Read every value below as a machine-learned estimate of what the stated method would give, not as a calculation or measurement. Some random noise has been added.

When monolayer MoSe2 containing a single Te atom replacing Se and one Ca atom in place of a host Mo atom as nearest neighbours is treated with estimated HSE06, the pair stabilization energy (energy saved by combining two neutral defects into a neutral complex) is 0.52 eV.
Based on estimated r2SCAN, the segregation energy (negative when the best interface site is more stable than a site inside the semiconductor) for the V3Si/Ge(110) heterointerface hosting a single Ru interstitial (remark: an idealized interface) is estimated at about -3.51 eV.
Estimated HSE06 binding energy for the O interstitial as a nearest neighbour of Pt occupying one Ce site in CeO2 (remark: all defects neutral): 0.2 eV.
With exchange and correlation described by estimated r2SCAN, the interfacial dopant segregation energy for the amorphous ZrO1.71N0.19/SiGe3(001) interface with B at a site normally held by Si (remark: an idealized interface; a learned potential made the glass) is -0.1 eV.
Estimated HSE06 | Ti at a site normally held by In and the Ga vacancy side by side in crystalline InGaZnO4, with Ga and Zn ordered in rows (remark: all defects neutral) | pairwise binding energy | 2.7 eV
The estimated r2SCAN+rVV10 data give the relaxed work of adhesion for an overlayer of Pd(111) on Ti-ended aluminium diboride-type TiB2(0001) with O at an areal density of 3.6 nm^-2 at the buried interface (remark: this method has passed no lab check, and failed one on pairs that react) as 3.9 J/m².
The short answer is that the estimated r2SCAN segregation energy per atom (most stable interface position minus a position inside the semiconductor) for an extra Ni atom between lattice sites at the boundary between Si(110) and a film of FeB4 (relaxed from COD 1512396) (remark: an idealized interface) is -2.11 eV.
Entry for the In(101)/MoB2(10-14) (rhombohedral MoB2 structure) boundary decorated with 1.4e15 atoms/cm² of N (remark: not checked against measurements): estimated r2SCAN relaxed work of separation = 1.2 J/m².
Note that the estimated r2SCAN dopant segregation energy for the Be-on-Si substitution at the Si(001) face beneath a layer of Re2P (remark: an idealized interface) is -2.7 eV.
Estimated r2SCAN segregation energy (final minus initial energy as the dopant leaves the semiconductor interior for the best interface site) for interstitial Pt at the interface of Cd (hcp) on Si(001) (remark: an idealized interface): -2.05 eV.
If estimated r2SCAN is used for an extra Li atom between lattice sites at the plane of contact between NbSi2 (CrSi2 type) and Ge(110) (remark: an idealized interface), the resulting minimum segregation energy (interface minus semiconductor interior, at the most favourable site) is -1.31 eV.
Note on an interface holding 0.14 ML of O between Co(0001) and In2O3(11-20) (corundum structure) (remark: not checked against measurements): interfacial work of separation with estimated r2SCAN is 1.6 J/m2.
If you need the work of adhesion (energy per area to part the interface into relaxed surfaces, leaving the impurity where the energy is lower) for the interface between Au(111) and rock salt-type HfN(110) containing 4.2 H atoms per square nanometre (remark: not checked against measurements), estimated r2SCAN gives 1.5 J/m².
For the PtSi (MnP type)/Ge(111) heterointerface hosting the Mo interstitial (remark: an idealized interface), the solute segregation energy (energy with the dopant at its preferred interface site less that with it in the semiconductor) expected from estimated r2SCAN is about -2.21 eV.
The neutral-state binding energy for a single Pd interstitial paired with Re occupying one Ga site at nearest-neighbour distance in zinc-blende GaAs, according to estimated HSE06, is about 0.55 eV.
